Surrogate-model predictions

Calculations on AgGaS2(101) with a Cu(111) overlayer with ML-r2SCAN+rVV10 (remark: this method failed a lab check: work of separation) yield a work of separation W_sep of 1.52 J/m^2.
With ML-r2SCAN+rVV10, we obtain for Bi2OS2(001) with a NiSi2(111) overlayer (remark: this method failed a lab check: work of separation) a work of separation W_sep of 0.52 J/m^2.
Calculations on CoSn2(110) with a TaNi2(001) overlayer with ML-r2SCAN+rVV10 yield a work of separation W_sep of 3.1 J/m^2.
With ML-r2SCAN+rVV10, we obtain for Cu6Sn5(100) with a Co2FeAl(110) overlayer a work of separation W_sep of 2.78 J/m^2.
Calculations on P41212 Ti5Si4(001) on Pn-3m SiC2N4(100) with ML-r2SCAN+rVV10 (remark: this method failed a lab check: work of separation) yield a work of separation W_sep of 2.21 J/m^2.
Calculations on SnNb2O6(100) with a ZnAl2O4(111) overlayer with ML-r2SCAN+rVV10 yield a work of separation W_sep of 2.2 J/m^2.
With ML-r2SCAN+rVV10, we obtain for Im-3m W(110) on R-3m Pt3Te4(0001) a work of separation W_sep of 2.12 J/m^2.
With ML-r2SCAN+rVV10, we obtain for Pd16S7(110) with an AlTi4N3(0001) overlayer a work of separation W_sep of 4.69 J/m^2.
Calculations on LaRhO3(001) with a SrPd2(110) overlayer with ML-r2SCAN+rVV10 (remark: this method failed a lab check: work of separation) yield a work of separation W_sep of 2.25 J/m^2.
Calculations on HgIn(10-14) with a CaAg(001) overlayer with ML-r2SCAN+rVV10 yield a work of separation W_sep of 1.78 J/m^2.
With ML-r2SCAN+rVV10, we obtain for NbTe4(111) with a RuB2(100) overlayer a work of separation W_sep of 1.73 J/m^2.
Calculations on YGe(001) with a Sm(0001) overlayer with ML-r2SCAN+rVV10 yield a work of separation W_sep of 2 J/m^2.
Calculations on Ag2GeS3(100) with a NdGa2(0001) overlayer with ML-r2SCAN+rVV10 (remark: this method failed a lab check: work of separation) yield a work of separation W_sep of 2.61 J/m^2.
With ML-r2SCAN+rVV10, we obtain for LiBr(110) with a ScPtSb(110) overlayer a work of separation W_sep of 0.45 J/m^2.
Calculations on MgPd(100) with a Tl(0001) overlayer with ML-r2SCAN+rVV10 yield a work of separation W_sep of 2.23 J/m^2.
With ML-r2SCAN+rVV10, we obtain for MgH2(101) with a Ti3O(0001) overlayer (remark: this method failed a lab check: work of separation) a work of separation W_sep of 2.53 J/m^2.
With ML-r2SCAN+rVV10, we obtain for LaPb3(110) with an Au(100) overlayer a work of separation W_sep of 2.01 J/m^2.
Calculations on ZnGa2S4(100) with a ZrSi2(010) overlayer with ML-r2SCAN+rVV10 (remark: this method failed a lab check: work of separation) yield a work of separation W_sep of 1.8 J/m^2.
With ML-r2SCAN+rVV10, we obtain for MoN(10-10) with a LaPb3(100) overlayer a work of separation W_sep of 1.92 J/m^2.
Calculations on Si(110) with a Re(0001) overlayer with ML-r2SCAN+rVV10 (remark: this method failed a lab check: work of separation) yield a work of separation W_sep of 3.9 J/m^2.
With ML-r2SCAN+rVV10, we obtain for Ta5B6(010) with a Hf3AlN(001) overlayer a work of separation W_sep of 4.46 J/m^2.
Calculations on MgO(100) with a KSnAs(10-10) overlayer with ML-r2SCAN+rVV10 yield a work of separation W_sep of 0.41 J/m^2.
Calculations on Sn(101) with a Rh2P(111) overlayer with ML-r2SCAN+rVV10 yield a work of separation W_sep of 2.25 J/m^2.
With ML-r2SCAN+rVV10, we obtain for La2O2Te(103) with a ScAl3(110) overlayer (remark: this method failed a lab check: work of separation) a work of separation W_sep of 1.12 J/m^2.
Calculations on LaTe(100) with a V3S(100) overlayer with ML-r2SCAN+rVV10 yield a work of separation W_sep of 2.01 J/m^2.
With ML-r2SCAN+rVV10, we obtain for NbAs2(20-1) with a LaSn3(111) overlayer a work of separation W_sep of 1.63 J/m^2.
With ML-r2SCAN+rVV10, we obtain for NiB(111) with a WP2(010) overlayer a work of separation W_sep of 1.64 J/m^2.
With ML-r2SCAN+rVV10, we obtain for Ti3Ge(110) with a Fe(110) overlayer a work of separation W_sep of 4.07 J/m^2.
With ML-r2SCAN+rVV10, we obtain for HfSe3(001) with a TaMoN(001) overlayer (remark: this method failed a lab check: work of separation) a work of separation W_sep of 1.13 J/m^2.
Calculations on ScNi2(110) with a Mo5Si3(110) overlayer with ML-r2SCAN+rVV10 yield a work of separation W_sep of 4.5 J/m^2.
With ML-r2SCAN+rVV10, we obtain for NdGaO3(001) with a HfB2(10-11) overlayer (remark: this method failed a lab check: work of separation) a work of separation W_sep of 2.39 J/m^2.
Calculations on Ti2GaN(0001) with a HfB12(111) overlayer with ML-r2SCAN+rVV10 yield a work of separation W_sep of 8.55 J/m^2.